Estimated by a model fitted to DFT

crystal, theory, remark, work of separation [J/m²]
Fd-3m ZrMo2(100) on P4/mmm FePt(101), surrogate r2SCAN+rVV10, -, 3.81
Fe(110) on WB(110) (α-MoB structure), surrogate r2SCAN+rVV10, "this method has passed no lab check, and failed one on pairs that react", 4.28
cubic cadmium sulfide (110) covered by trigonal dititanium oxide (011̄1), surrogate r2SCAN+rVV10, this method failed a lab check: work of separation, 1.83
P4/mmm PdHg(111) on I41/amd ThCl4(101), surrogate r2SCAN+rVV10, this method failed a lab check: work of separation, 0.45